Machine-learning estimates for possibly hypothetical materials (not calculations)

When CsSrB2Se6 (space group R3, #146) is calculated with ML-r2SCAN+rVV10, the heat of formation is -0.80 eV per atom.